Task: estimate the ML-r²SCAN result for a (0001) slab of Gd3N2 (P-3m1).
Answer: r²SCAN adsorption energy of CO -2.37 eV